Rough figures, taken from calculations and perturbed at random

crystal	space group	case	functional	remark	result
GaAs	-	Te_As bound to a nearest-neighbour As vacancy with charge +2, zinc-blende	approximate HSE06	The guest and the vacancy have formal charges of one sign, so they may repel, and be kept together only by the definition; The lowest form's or the saddle's largest moves, in the smaller cell and then in HSE06, add up to over 0.8 Å, so HSE06's value is less sure	migration energy (in all three dimensions) 3.16 eV
cubic BN	-	interstitially diffusing Ar in the 0 charge state	approximate r2SCAN	-	migration energy (in all three dimensions) 1.15 eV
wurtzite GaN	-	Zn_Ga substitutional defect adjacent to one Li atom in place of a host Ga atom	approximate HSE06	the host may rearrange around Li_Ga–Zn_Ga(+1); a lower state of Li_Ga–Zn_Ga(+1) may be missing	charge-conserving binding energy for Li_Ga(+1) + Zn_Ga(0) → Li_Ga–Zn_Ga(+1) 1.46 eV
alpha-Al2O3	R-3c	vacancy on the O sublattice in the first coordination shell of an empty O lattice site	approximate HSE06	-	energy of the +4/+2 transition above the valence band top 2.96 eV